amorphous Al87Ti10Fe3 oxide / ML-r²SCAN+rVV10 (remark: a learned potential made the glass) / elastic modulus 158 GPa
C22H20CuN4O6 [P-1] / ML-r²SCAN+rVV10 / bulk modulus B0 16.9 GPa
Pt3Sn(111)/1L WSi2N4 contact / ML-r²SCAN+rVV10 / ideal work of separation (unrelaxed) 0.48 J m-2
CuInSiS4 [I-4], point defect N_{S} / ML-r²SCAN with HSE06 band edges (remark: further charges may be stable) / transition level ε(0/−) measured from the VBM 1.23 eV
TiSnO4 (titanium tin oxide) [Cm], point defect Nb_{Ti} / ML-r²SCAN with HSE06 band edges (remark: further charges may be stable) / transition level ε(+/0) measured from the VBM 3.08 eV
BaSrPt6O8 (barium strontium platinum oxide) [P1] / ML-r2SCAN / E_form -1.23 eV/atom
Sc2SnO5 [P-1], (100) surface / ML-r²SCAN+rVV10 / valence band maximum below the vacuum level 6.52 eV
intermetallic Cs4TlInBi4 [Pnma], temperature: 300 / ML-r²SCAN+rVV10 / isotopically pure average lattice thermal conductivity at 300 K (r2SCAN, BTE) 0.242 W/mK